Within ML-r2SCAN+D3, a-Te-As-S (33 at.% As and 27 at.% S, balance Te) (remark: a learned potential made the glass) is found to have a formation energy of 0.04 eV/atom. a-SiAlTaON (20.5 at.% Si, 13.6 at.% Al, 2.6 at.% Ta, 54.5 at.% O and 8.9 at.% N) was studied in ML-r²SCAN (remark: a learned potential made the glass), where its formation energy equals -2.67 eV/atom. Within ML-r2SCAN+D3, amorphous Ge28Sb13Ga6Se44Te9 (remark: a learned potential made the glass) is found to have a formation energy of -0.16 eV/atom. a-SiMgON (25.4 at.% Si, 16.9 at.% Mg, 37.5 at.% O and 20.2 at.% N) was studied in ML-r²SCAN (remark: a learned potential made the glass), where its formation energy equals -2.22 eV/atom.